These calculated values have been blurred a little, so none is exact.

Approximate r2SCAN (VASP, cutoff ev: 450, mesh ang: 45) puts the segregation energy per point defect for a Σ5(310) GB in Co with interstitial C at site 1 at -1.05 eV.
Density functional theory with approximate HSE06 puts the band offset CBM(Ge) − CBM(Si$_{0.25}$Ge$_{0.75}$) for the interface of Ge on Si0.25Ge0.75(001) (remark: the alloy is an ordered stand-in) at about 0.10 eV.
We consider Ba$_2$ZnAs$_2$(010) with a TaSi$_2$(10$\bar{1}$0) overlayer (remark: this method failed a lab check: a barrier's change between two metals on one substrate), for which the approximate r2SCAN+rVV10 with HSE06 band edges Φ$_{Bp}$ is about 0.86 eV.
For the phosphorus impurity occupying silicon site 1 in plane 5, surrounded by 4 Si, at an amorphous Hf$_{0.50}$Si$_{0.50}$ contact on silicon (sample 2), the ΔE$_{seg}$ (bulk reference) at the approximate HSE06 with spin–orbit coupling level of theory is -0.4 eV.
The approximate r2SCAN+rVV10 with HSE06 band edges data give the band offset CBM(GaTe) − CBM(BiI$_3$) for GaTe on BiI3 as 1.0 eV.
Property: ΔE$_m$ ([1 0 1] direction); system: interstitial Sb diffusion in monoclinic ZrO$_2$ (charge state +5) (remark: r2SCAN's barrier changed by -0.31 eV from the smaller supercell to the larger, so it may not be converged in the cell's size); approximate HSE06 value: 2.0 eV.
For the three-dimensional migration energy for interstitial Ar diffusion in bixbyite Y$_2$O$_3$ (charge state 0), the approximate r2SCAN value is 1.9 eV.
Estimated trap level E$_t$ − E$_v$ (-2/-4) for Sr on Hf's site next to a vacancy of O in HfZrO4 (Pc, an ordered alloy) (approximate PBE0): 5.77 eV.
With approximate HSE06, the three-dimensional migration energy for interstitial P diffusion in bixbyite Y$_2$O$_3$ (charge state -1) is 1.2 eV.
Going by approximate r2SCAN, the partitioning energy (bulk In$_{0.5}$Al$_{0.5}$As minus bulk InP) for N in place of As or P at the interface of In0.5Al0.5As on InP(001) (1.43×10¹⁴ per cm²) should be -0.6 eV.
The table lists the approximate HSE06 trap level E$_t$ − E$_v$ (0/-1) for Li at an interstitial site adjacent to Sn incorporated on the Si sublattice in quartz (SiO$_2$) (P3$_2$21) (remark: the host may rearrange around Sn_Si–Li_i(-1)) as about 4.77 eV.
The approximate HSE06 result for the trap level E$_t$ − E$_v$ (0/-1) of Ti incorporated on the Al sublattice adjacent to Si incorporated on the Al sublattice in corundum (Al$_2$O$_3$) is 7.6 eV.
This section concerns F at an interstitial site adjacent to Hf incorporated on the In sublattice in bixbyite In$_2$O$_3$ (Ia$\bar{3}$) (remark: Hf_In–F_i can rearrange into a lower defect), whose trap depth E$_c$ − E$_t$ (+1/0) in approximate HSE06 is 2.0 eV.
[approximate r2SCAN with hybrid band edges] The conduction band offset (Al$_{0.8}$Ta$_{0.2}$O$_{1.46}$N$_{0.16}$ relative to GaN) for the Al$_{0.8}$Ta$_{0.2}$O$_{1.46}$N$_{0.16}$/GaN insulator-semiconductor interface (remark: a learned potential made the glass; this method failed a lab check: barrier for electrons) is 1.9 eV.
